About these data: all values are estimated by a machine-learned model of the named method and are neither calculated nor measured. Some random noise has been added.

The ML-predicted HSE06 binding energy (separated minus paired, all defects neutral) for Hf on a host lattice site directly beside an extra Ag atom between lattice sites in silicon is 2.19 eV.
For reference, the ML-predicted r2SCAN segregation energy per atom (most stable interface position minus a position inside the semiconductor) for the Cl_i defect at the interface of Ti2N on SiGe(001) (remark: an idealized interface) is -2.8 eV.
For Pt(001) deposited over 7.1e14 atoms/cm² of Si on lithium niobate-type LiTaO3(10-10) (remark: this method failed a lab check: a work of adhesion's change between two substrates), the work of separation after relaxation expected from ML-predicted r2SCAN+rVV10 is 1.8 J/m².
For β-YF3-type YF3(010) covered first with an amount of O equivalent to 0.19 ML and then with NiAl(110) (remark: not checked against measurements), the ML-predicted r2SCAN relaxed interfacial work of separation is 0.6 J/m2.
For reference, the ML-predicted HSE06 defect-defect binding energy for In occupying one Si site as a nearest neighbour of the V_O defect in hafnon, HfSiO4 (remark: all defects neutral) is about 5.74 eV.
